These calculated values have been blurred a little, so none is exact.

For a system consisting of arsenic-vacancy-assisted migration of arsenic-site selenium in As2 Ga1 In1 (P4̄m2, ordered zinc-blende, doubly positive) (remark: The guest and the vacancy have formal charges of one sign, so they may repel, and be kept together only by the definition), the approximate HSE06 hybrid DFT migration barrier (within the (0 0 1) plane) is 2.68 eV.
For oxygen-vacancy-assisted migration of oxygen-site chlorine in germanium dioxide (P4₂/mnm, rutile, triply positive) (remark: The guest and the vacancy have formal charges of one sign, so they may repel, and be kept together only by the definition), the migration barrier (in all three dimensions) expected from approximate HSE06 hybrid DFT is 2.1 eV.
This section concerns tin-vacancy-assisted migration of tin-site tantalum in tin dioxide (P4₂/mnm, rutile, triply negative), whose migration barrier (along [0 0 1]) in approximate HSE06 hybrid DFT is about 3.75 eV.
At the approximate r2SCAN meta-GGA level, the migration barrier (along [0 0 1]) for S migration by the interstitial mechanism in HfO2 (Pca21, polar orthorhombic, charge -2) is 1.2 eV.
Estimated migration barrier (in all three dimensions) for molybdenum-vacancy-assisted migration of molybdenum-site ruthenium in molybdenum (approximate r2SCAN meta-GGA): about 1.5 eV.
Approximate r2SCAN meta-GGA | diffusion of interstitial zirconium in hafnium oxide (Pca2₁, polar orthorhombic, doubly positive, unpaired electrons: 2) (remark: The search reached its limit of time before it had tried every likely hop, so a lower path is likelier than usual; r2SCAN's barrier changed by +0.51 eV from the smaller supercell to the larger, so it may not be converged in the cell's size; If the spin changes on the way, to 0 unpaired electrons, the barrier in r2SCAN could be as low as 2.00 eV; If the spin changes on the way, to 0 unpaired electrons, the barrier in HSE06 could be as low as 2.05 eV) | migration barrier (within the (0 1 0) plane) | about 2.88 eV
